Estimated by a model fitted to DFT

With estimated r²SCAN+rVV10, we obtain for a film of Sb(0001) on 4H-structured SiC(10−10) (remark: this method failed its lab check) a reversible work per unit area to separate the interface into two free surfaces of 1.3 J/m².
With estimated r²SCAN+rVV10, we obtain for Sc<sub>3</sub>InN(110) with an Ag(111) overlayer a work per unit area to separate the interface into two free surfaces of 1.9 J/m².
With estimated r²SCAN+rVV10, we obtain for MgAg(111) with a SrPd<sub>2</sub>(100) overlayer a work per unit area to separate the interface into two free surfaces of 2.4 J/m².
Calculations on Li<sub>2</sub>O(111) with a ZrTe(11-20) overlayer with estimated r²SCAN+rVV10 (remark: this method failed a lab check: work of separation) yield a work per unit area to separate the interface into two free surfaces of 0.6 J/m².
With estimated r²SCAN+rVV10, we obtain for P63/mmc PtSb(10-10) on Fm-3m MgS(100) (remark: this method failed a lab check: work of separation) a work per unit area to separate the interface into two free surfaces of 0.3 J/m².
With estimated r²SCAN+rVV10, we obtain for HgI<sub>2</sub>(001) with a Cu<sub>2</sub>ZnGeTe<sub>4</sub>(001) overlayer a work per unit area to separate the interface into two free surfaces of 0.3 J/m².
Calculations on YB<sub>6</sub>(110) with a CaAg(001) overlayer with estimated r²SCAN+rVV10 yield a work per unit area to separate the interface into two free surfaces of 2.6 J/m².
With estimated r²SCAN+rVV10, we obtain for Fd-3m PrMg2(100) on P4/mmm TiAl(001) a work per unit area to separate the interface into two free surfaces of 2.8 J/m².
Calculations on a film of CuZn(110) on V-terminated V<sub>2</sub>AlC(0001) with estimated r²SCAN+rVV10 (remark: this method has passed no lab check, and failed one on pairs that react) yield a reversible work per unit area to separate the interface into two free surfaces of 4.1 J/m².
With estimated r²SCAN+rVV10, we obtain for LiAlGe(110) with a Ni<sub>3</sub>S<sub>2</sub>(10-11) overlayer (remark: this method failed a lab check: work of separation) a work per unit area to separate the interface into two free surfaces of 1.3 J/m².
With estimated r²SCAN+rVV10, we obtain for Pm-3m RbHgF3(110) on Pnma Ca3SiO(100) a work per unit area to separate the interface into two free surfaces of 3.1 J/m².
With estimated r²SCAN+rVV10, we obtain for Pm-3n Nb3Te(111) on Fm-3m Na2O(111) (remark: this method failed a lab check: work of separation) a work per unit area to separate the interface into two free surfaces of 1.8 J/m².